Surrogate-model predictions

{"formula": "bulk hexagonal BN", "case": "substitutional Mn on the B site next to B on the N sublattice", "xc": "ML-predicted HSE06", "remark": "shallow levels aren't counted", "-1/-2 ionization level above the VBM [eV]": 4.9}
{"formula": "monoclinic HfO2", "sg": "P21/c", "case": "interstitial Na atom and a vacant O site on neighbouring sites", "xc": "ML-predicted HSE06", "remark": "shallow levels aren't counted", "ε(0/-1) referenced to the valence band edge [eV]": 5.18}
{"formula": "antiferrodistortive SrTiO3", "case": "complex of the Cu_Sr substitutional defect and P substituting for Sr at nearest-neighbour separation", "xc": "estimated HSE06", "remark": "shallow levels aren't counted", "ε(+3/+2) referenced to the valence band edge [eV]": 0.96}
{"formula": "bixbyite Sc2O3", "case": "Cu_Sc-Mg_Sc complex", "xc": "ML-HSE06", "remark": "shallow levels aren't counted", "ε(-2/-3) − E_V [eV]": 3.28}
{"formula": "InGaZnO4", "sg": "P2/m", "case": "Be substituting for Ga in the first coordination shell of the H_i defect, an ordered alloy", "xc": "ML-HSE06", "remark": "shallow levels aren't counted", "+1/0 ionization level above the VBM [eV]": 0.22}
{"formula": "ZnTe", "sg": "F-43m", "case": "nearest-neighbour pair of Be at a site normally held by Zn and the Te-on-Zn substitution", "xc": "surrogate HSE06", "remark": "shallow levels aren't counted", "transition level above valence band (+1/0) [eV]": 0.42}
{"formula": "monoclinic ZrO2", "case": "first-neighbour pair formed by Fe at an interstitial site and Al substituting for Zr", "xc": "surrogate HSE06", "remark": "shallow levels aren't counted", "0/-1 charge-state transition energy above the VBM [eV]": 4.11}
{"formula": "zincite (ZnO)", "case": "In on Zn's site next to P on O's site", "xc": "surrogate HSE06", "remark": "shallow levels aren't counted", "energy of the +2/+1 transition above the valence band top [eV]": 0.44}